{"compound": "bcc W", "system": "silicon dissolved at low concentration", "method": "ML-r²SCAN", "enthalpy of solution from the pure element [eV]": 0.53}
{"compound": "hexagonal Hf", "space_group": "P63/mmc, No. 194", "system": "palladium dissolved at low concentration", "method": "ML-r²SCAN", "enthalpy of solution from the pure element [eV]": -0.31}